{"compound": "Fe2Ga2TiF14", "space_group": "P-42m", "method": "ML-r2SCAN+U", "mean electron effective mass [electron masses]": 19.1}
{"compound": "Hg3Tl2Ge2I9", "space_group": "P21/m", "method": "ML-r2SCAN+rVV10", "mean electron effective mass [electron masses]": 0.67}
{"compound": "Mg3Ti2O7", "space_group": "Pbcn", "method": "ML-r2SCAN", "mean electron effective mass [electron masses]": 4.3}
{"compound": "K2HBr2O6Cl", "space_group": "Pca21", "method": "ML-r2SCAN", "mean electron effective mass [electron masses]": 1.74}
{"compound": "Ba3Sc7MoW3O26", "space_group": "P21212", "method": "ML-r2SCAN", "mean electron effective mass [electron masses]": 8.1}
{"compound": "Fr2NaHgH5F2", "space_group": "P-1", "method": "ML-r2SCAN", "mean electron effective mass [electron masses]": 0.71}
{"compound": "InSi2Sb", "space_group": "P21", "method": "ML-r2SCAN+rVV10", "mean electron effective mass [electron masses]": 0.28}
{"compound": "Bi2Se4", "space_group": "P21/c", "method": "ML-r2SCAN+rVV10", "mean electron effective mass [electron masses]": 0.272}
{"compound": "Na3KSiO4", "space_group": "P-1", "method": "ML-r2SCAN", "mean electron effective mass [electron masses]": 0.48}
{"compound": "Ba3Ca3Si4Sn2P12", "space_group": "I-4", "method": "ML-r2SCAN", "mean electron effective mass [electron masses]": 0.77}
{"compound": "AlTmSeF5", "space_group": "Cm", "method": "ML-r2SCAN", "mean electron effective mass [electron masses]": 2.00}
{"compound": "Bi2PdF8", "space_group": "P21/c", "method": "ML-r2SCAN", "mean electron effective mass [electron masses]": 21.8}